Surrogate-model predictions for materials that may not exist:

| Formula | Functional | Remark | VBM of the first layer relative to the second layer [eV] |
|---|---|---|---|
| β-Ga$_{1.75}$In$_{0.25}$O$_3$/β-Al$_{0.25}$In$_{0.5}$Ga$_{1.25}$O$_3$ heterojunction on β-Al$_{0.75}$Ga$_{1.25}$O$_3$($\bar{2}$01) | an ML model of a dielectric-dependent hybrid + SOC | this method failed a lab check | -0.24 |
| β-In$_{0.5}$Al$_{0.5}$GaO$_3$/β-Ga$_{1.5}$Al$_{0.5}$O$_3$ heterojunction on β-Al$_{0.5}$Ga$_{1.5}$O$_3$(010) | an ML model of a dielectric-dependent hybrid + SOC | this method failed a lab check | 0.19 |